ML-r2SCAN+rVV10 predicts that the ZrTe₂/ML BiOI junction has a unrelaxed work of separation of 0.22 J/m². ML-r2SCAN+rVV10 predicts that the Zn(101̄0)/ML arsenene junction has a unrelaxed work of separation of 0.41 J/m². ML-r2SCAN+rVV10 gives the Ru(0001)/ML α-In₂Se₃ (tetrahedral In down) junction a unrelaxed work of separation of 2.20 J/m². ML-r2SCAN+rVV10 predicts that monolayer MoSi2N4 on Sc(0001) has a unrelaxed work of separation of 0.81 J/m². ML-r2SCAN+rVV10 predicts that the VS₂/ML MoSi₂N₄ junction has a unrelaxed work of separation of 0.32 J/m². ML-r2SCAN+rVV10 predicts that monolayer ZrSe2 on Cd(10-10) has a unrelaxed work of separation of 0.50 J/m². ML-r2SCAN+rVV10 gives the RuO₂(110)/ML PbI₂ junction a unrelaxed work of separation of 0.29 J/m². ML-r2SCAN+rVV10 predicts that the Bi(011̄2)/ML Bi₂Se₃ junction has a unrelaxed work of separation of 0.35 J/m². ML-r2SCAN+rVV10 predicts that the Tl(0001)/ML WS₂ junction has a unrelaxed work of separation of 0.44 J/m². ML-r2SCAN+rVV10 predicts that the Ni(100)/ML TiS₃ junction has a unrelaxed work of separation of 3.44 J/m². ML-r2SCAN+rVV10 predicts that the Cr(110)/ML ZrS₂ junction has a unrelaxed work of separation of 2.90 J/m². ML-r2SCAN+rVV10 gives monolayer Bi2Se3 on PtTe a unrelaxed work of separation of 0.31 J/m².